Machine-learning estimates, not calculations

Formula	Theory	Work of interfacial separation [J/m²]
P-6m2 WN(10-10) covered by Pm-3m PrCd(111)	ML-r2SCAN+rVV10	2.22